Surrogate-model predictions

| Crystal | Symmetry | Case | Functional | Remark | Result |
|---|---|---|---|---|---|
| hexagonal GeO2 | - | tin–vacancy defect pair (Sn_Ge–v_O) | ML-predicted HSE06 | shallow levels aren't counted | transition level above valence band (+2/0) 2.28 eV |
| β-Si3N4 | - | yttrium–vacancy defect pair (Y_Si–v_Si) | ML-predicted HSE06 | shallow levels aren't counted | transition level above valence band (+1/0) 0.71 eV |
| ZrSiO4 | I41/amd | Ge on Zr's site next to interstitial C | ML-estimated HSE06 | shallow levels aren't counted | transition level above valence band (+4/+2) 2.1 eV |
| diamond-cubic Ge | - | chromium–hydrogen defect pair (Cr_Ge–H_i) | ML-predicted HSE06 | shallow levels aren't counted | transition level above valence band (+1/-1) 0.44 eV |
| wurtzite ZnO | P63mc | C on O's site next to Mg on Zn's site | ML-predicted HSE06 | shallow levels aren't counted | transition level above valence band (+4/+2) 0.46 eV |
| monoclinic Ga2O3 | - | silicon–chlorine defect pair (Si_Ga–Cl_i) | ML-predicted HSE06 | shallow levels aren't counted | transition level above valence band (+1/0) 3.14 eV |
| HfO2 | Pca21 | vacancy of Hf next to interstitial Be | estimated HSE06 | shallow levels aren't counted | transition level above valence band (0/-2) 1.52 eV |
| HfZrO4 | Pc | Al on Zr's site next to S on O's site, an ordered alloy | ML-estimated HSE06 | shallow levels aren't counted | transition level above valence band (+3/+1) 2.11 eV |
| rhombohedral LaAlO3 | R-3c | Mn on Al's site next to Ti on La's site | ML-HSE06 | shallow levels aren't counted | transition level above valence band (+1/0) 2.51 eV |
| 2H-WS2 | P63/mmc | Mg on W's site next to Sb on W's site | surrogate HSE06 | shallow levels aren't counted | transition level above valence band (0/-1) 0.05 eV |
| cubic InP | F-43m, no. 216 | tellurium–nitrogen defect pair (Te_P–N_i) | ML-predicted HSE06 | shallow levels aren't counted | transition level above valence band (+1/0) 0.41 eV |
| theta-Al2O3 | - | silicon–tin defect pair (Si_Al–Sn_Al) | ML-estimated HSE06 | shallow levels aren't counted | transition level above valence band (+2/0) 4.49 eV |